compound, theory, remark, valence band offset of the first layer with respect to the second layer [eV]
LaScO3/SrSnO3 on Ba0.5Pb0.5ZrO3(001), an ML model of a dielectric-dependent hybrid+SOC, this method failed a lab check, 0.55
NaTa₀.₅Sb₀.₅O₃/PbZrO₃ heterojunction grown on NdScO₃(001), an ML model of a dielectric-dependent hybrid+SOC, this method failed a lab check, -1.29
BaSnO₃/SrTiO₃ heterojunction grown on KTa₀.₅Nb₀.₅O₃(001), an ML model of a dielectric-dependent hybrid+SOC, this method failed a lab check, -0.89
β-(Al₀.₆₂₅Ga₀.₃₇₅)₂O₃/β-Al₁.₅In₀.₂₅Ga₀.₂₅O₃ heterojunction grown on β-Al₁.₅Ga₀.₅O₃(010), an ML model of a dielectric-dependent hybrid+SOC, this method failed a lab check, 0.12
PbHf₀.₇₅Sn₀.₂₅O₃/KNbO₃ heterojunction grown on La₀.₅Y₀.₅ScO₃(001), an ML model of a dielectric-dependent hybrid+SOC, this method failed a lab check, 0.61
Ba₀.₅Sr₀.₅Hf₀.₅Ti₀.₅O₃/Ba₀.₅Sr₀.₅Hf₀.₂₅Ti₀.₇₅O₃ heterojunction grown on NaTaO₃(001), an ML model of a dielectric-dependent hybrid+SOC, this method failed a lab check, -0.22
β-Al₀.₂₅In₀.₂₅Ga₁.₅O₃/β-(Al₀.₃₇₅Ga₀.₆₂₅)₂O₃ heterojunction grown on β-Al₀.₅Ga₁.₅O₃(−201), an ML model of a dielectric-dependent hybrid+SOC, this method failed a lab check, 0.28
LaAl0.75Sc0.25O3/NaNb0.75Sb0.25O3 on La0.5Y0.5ScO3(001), an ML model of a dielectric-dependent hybrid+SOC, this method failed a lab check, 0.02
SrHfO₃/YLuO₃ heterojunction grown on YLuO₃(001), an ML model of a dielectric-dependent hybrid+SOC, this method failed a lab check, -0.97
β-Al0.75Ga1.25O3/β-Al1.5In0.25Ga0.25O3 on β-Al0.75In0.5Ga0.75O3(010), an ML model of a dielectric-dependent hybrid+SOC, this method failed a lab check, 0.25
SrZrO₃/KNbO₃ heterojunction grown on Ba₀.₅Ca₀.₅Hf₀.₂₅Sn₀.₇₅O₃(001), an ML model of a dielectric-dependent hybrid+SOC, this method failed a lab check, -0.61
PbZr₀.₂₅Ti₀.₇₅O₃/NaNbO₃ heterojunction grown on LaScO₃(001), an ML model of a dielectric-dependent hybrid+SOC, this method failed a lab check, 0.73
PbSnO₃/PbTiO₃ heterojunction grown on PrScO₃(001), an ML model of a dielectric-dependent hybrid+SOC, this method failed a lab check, -0.53
β-Al₀.₅In₀.₅GaO₃/β-Al₀.₅In₀.₂₅Ga₁.₂₅O₃ heterojunction grown on β-Al₀.₅Ga₁.₅O₃(001), an ML model of a dielectric-dependent hybrid+SOC, this method failed a lab check, 0.18
AgNbO₃/K₀.₅Ag₀.₅TaO₃ heterojunction grown on CaTiO₃(001), an ML model of a dielectric-dependent hybrid+SOC, this method failed a lab check, 0.65
LaGaO₃/LaAlO₃ heterojunction grown on KTaO₃(001), an ML model of a dielectric-dependent hybrid+SOC, this method failed a lab check, -0.11
β-(Al₀.₇₅Ga₀.₂₅)₂O₃/β-Ga₂O₃ heterojunction grown on β-AlIn₀.₂₅Ga₀.₇₅O₃(001), an ML model of a dielectric-dependent hybrid+SOC, this method failed a lab check, -0.26
β-(Al₀.₂₅Ga₀.₇₅)₂O₃/β-Al₀.₂₅In₀.₂₅Ga₁.₅O₃ heterojunction grown on β-AlGaO₃(001), an ML model of a dielectric-dependent hybrid+SOC, this method failed a lab check, -0.05
Sr0.5Pb0.5SnO3/CaZrO3 on SrZrO3(001), an ML model of a dielectric-dependent hybrid+SOC, this method failed a lab check, 0.83
KNb₀.₅Sb₀.₅O₃/KTa₀.₅Nb₀.₅O₃ heterojunction grown on SrTiO₃(001), an ML model of a dielectric-dependent hybrid+SOC, this method failed a lab check, -0.36
β-Al0.75Ga1.25O3/β-Al0.75In0.25GaO3 on β-Al0.25Ga1.75O3(−201), an ML model of a dielectric-dependent hybrid+SOC, this method failed a lab check, -0.18
β-(Al₀.₁₂₅Ga₀.₈₇₅)₂O₃/β-Al₁.₂₅In₀.₂₅Ga₀.₅O₃ heterojunction grown on β-In₀.₂₅Ga₁.₇₅O₃(010), an ML model of a dielectric-dependent hybrid+SOC, this method failed a lab check, 0.19
YInO3/CaHf0.25Sn0.75O3 on SrTiO3(001), an ML model of a dielectric-dependent hybrid+SOC, this method failed a lab check, 0.98
NaTaO₃/SrTiO₃ heterojunction grown on Ba₀.₅Sr₀.₅Zr₀.₇₅Sn₀.₂₅O₃(001), an ML model of a dielectric-dependent hybrid+SOC, this method failed a lab check, -0.31